# Surrogate-model predictions for materials that may not exist (not simulated directly)

MgLa6Rh2 (P4/mmm, No. 123); ML-r²SCAN; elastic modulus c33 53 GPa
Ca2AgMg7 (P-4m2, No. 115); ML-r²SCAN; elastic modulus c33 50 GPa
Pr2AlGe6 (C2/m, No. 12); ML-r²SCAN; elastic modulus c33 136 GPa
CaCo3F8 (P1, No. 1); ML-r2SCAN+U; elastic modulus c33 101 GPa
Zr6Nb4Ge5Te5 (C2); ML-r2SCAN+rVV10; elastic modulus c33 186 GPa
BaTa3O6 (Immm); ML-r²SCAN; elastic modulus c33 357 GPa
CaFeBi2O5 (P-1, No. 2); ML-r2SCAN+U and HSE06; elastic modulus c33 75 GPa
Pd2Ni7 (P-31m, No. 162); ML-r²SCAN; elastic modulus c33 348 GPa
La12MgNi5 (Immm); ML-r²SCAN; elastic modulus c33 51 GPa
Mn5Zn2Ga3Fe5C5 (P4/mmm, No. 123); ML-r²SCAN; elastic modulus c33 287 GPa
BaGd2PtO5 (P4/mbm, No. 127); ML-r²SCAN; elastic modulus c33 277 GPa
InAgAu (C2/m, No. 12); ML-r²SCAN; elastic modulus c33 119 GPa
FePt4Ti2 (C2/m); ML-r²SCAN; elastic modulus c33 335 GPa
Mg2TcIn8 (P42/mcm); ML-r²SCAN; elastic modulus c33 85 GPa
Ti4Ni4Sn4IrPd3 (Cm, No. 8); ML-r²SCAN; elastic modulus c33 225 GPa
Sc2Ni2Pd (Immm); ML-r²SCAN; elastic modulus c33 176 GPa
chalcopyrite MgSnSb2; ML-r²SCAN; elastic modulus c33 55 GPa
AlRh4Pt5 (P4/mmm); ML-r²SCAN; elastic modulus c33 353 GPa
Ti9Al9Fe5Co (R3m, No. 160); ML-r²SCAN; elastic modulus c33 251 GPa
Cd7Sn2Bi2 (Cmmm, No. 65); ML-r²SCAN; elastic modulus c33 64 GPa
Fe3Pt3Zn2 (Immm, No. 71); ML-r²SCAN; elastic modulus c33 247 GPa
Pd4ZnAl5 (P4/mmm, No. 123); ML-r²SCAN; elastic modulus c33 175 GPa
CaS2Sn2 (C2/m); ML-r²SCAN; elastic modulus c33 62 GPa
Cs2LiAu3(CN)6 (P63/mmc, No. 194); ML-r²SCAN; elastic modulus c33 64 GPa